# Surrogate-model predictions for materials that may not exist (not calculations)

We ran ML-DFT (r2SCAN) on Fe0.66B0.21Ta0.13 metallic glass (remark: a learned potential made the glass; the modulus is about 15% above a fully relaxed glass's) and found that its Young modulus is 179 GPa.

When amorphous Ti48Y38Si14 oxide is calculated with ML-r2SCAN+rVV10 (remark: a learned potential made the glass), the Young modulus is 113 GPa.

We ran ML-r2SCAN+rVV10 on amorphous Si62Nb27B11 oxide (remark: a learned potential made the glass) and found that its Young modulus is 54 GPa.

When amorphous Co53Fe29B18 is calculated with ML-DFT (r2SCAN) (remark: a learned potential made the glass; the modulus is about 15% above a fully relaxed glass's), the Young modulus is 175 GPa.

When amorphous silicon calcium boron oxynitride (Si0.81Ca0.11B0.08O1.126N0.483) is calculated with ML-r2SCAN+rVV10 (remark: a learned potential made the glass), the Young modulus is 100 GPa.

We ran ML-r2SCAN+rVV10 on amorphous N65Hf24H11 at 2.117 g/cm³ (remark: a learned potential made the glass) and found that its Young modulus is 142 GPa.

We ran ML-r2SCAN+rVV10 on a-Al0.55Ge0.34Zr0.11O1.72 (remark: a learned potential made the glass) and found that its Young modulus is 123 GPa.

We ran ML-r2SCAN+rVV10 on amorphous B41Si40Y19 oxynitride with 47% N (remark: a learned potential made the glass) and found that its Young modulus is 108 GPa.

When amorphous Si56H29W15 at 1.806 g/cm³ is calculated with ML-r2SCAN+rVV10 (remark: a learned potential made the glass), the Young modulus is 69 GPa.

We ran ML-r2SCAN+rVV10 on a-BCNH (atomic ratio B:C:N:H = 28:9:36:27, ρ = 2.782 g/cm³) (remark: a learned potential made the glass) and found that its Young modulus is 407 GPa.

We ran ML-DFT (r2SCAN) on amorphous silicon-boron (17 at.% Si and 83 at.% B) (remark: a learned potential made the glass; the modulus is about 15% above a fully relaxed glass's) and found that its Young modulus is 185 GPa.

We ran ML-r2SCAN+rVV10 on amorphous Si10In10Te80 (remark: a learned potential made the glass) and found that its Young modulus is 19.4 GPa.

When amorphous In44W29Sn27 oxide is calculated with ML-r2SCAN+rVV10 (remark: a learned potential made the glass), the Young modulus is 88 GPa.

We ran ML-r2SCAN+rVV10 on a-Zr0.45Nb0.26Al0.2Si0.09O2.03 (remark: a learned potential made the glass) and found that its Young modulus is 114 GPa.

When amorphous Co69Fe31 oxide is calculated with ML-r2SCAN+rVV10 (remark: a learned potential made the glass), the Young modulus is 109 GPa.

When amorphous In40Se60 is calculated with ML-r2SCAN+rVV10 (remark: a learned potential made the glass), the Young modulus is 35.1 GPa.